Estimates, from a fitted model

For each compound: ML-estimated lattice parameter a [angstroms]; ML-estimated average atomic volume [Å³]
Cs2RbGdBr6 (cesium rubidium gadolinium bromide) (Fm-3m) = 11.14 41
GeLuSiV2 (I4/mmm) = 3.940 16.4
Sr2NbFeO6 (Pm-3m) = 5.008 12.5
YbPtAs (ytterbium platinum arsenide) (P6_3/mmc) = 4.786 19.4
Co1.8Cr0.2FeGe (Fm-3m) = 6.025 11.8
Ti0.9Nb0.9Hf0.2Al0.3Ga0.7C (P6_3/mmc) = 3.145 14.0
Mn3Al0.091In0.819C (Pm-3m) = 4.014 12.6
Sm-Hg compound SmHg (Pm-3m) = 3.762 26
Yb-Tl compound Yb3Tl (Pm-3m) = 5.069 33
SiC1.017B0.0184Ni0.0006 (F-43m) = 4.886 10.4
Mg-Al-Rh compound MgAl2Rh (Fm-3m) = 6.51 15.1
Na7VO6 (sodium vanadium oxide) (R3) = 8.71 13.5
SrCr4Cu3O12 (strontium chromium copper oxide) (Im-3) = 7.12 9.6
CaCdSi (P63/mmc) = 6.056 23
Ce-Ni-Pt-Bi compound CeNi0.768Pt0.032Bi2 (P4/nmm) = 4.676 26
Eu2Mg3Cu8.7Au0.3P7 (P-6) = 9.65 15.8
BaLiMgH3 (barium lithium magnesium hydride) (P6_3/mmc) = 4.577 15.3
OsPSc (P-62m) = 6.61 15.1
La5P24 (lanthanum phosphide) (I-43m) = 9.73 22
Nb0.9V0.1C (Fm-3m) = 4.806 11.0
Ti2Ca (P63/mmc) = 5.330 23
HoBiTe (holmium bismuth telluride) (P4/nmm) = 4.323 29
GaN0.55P0.45 (F-43m) = 5.123 15.1
Cu4S4Ti (F-43c) = 6.44 17.4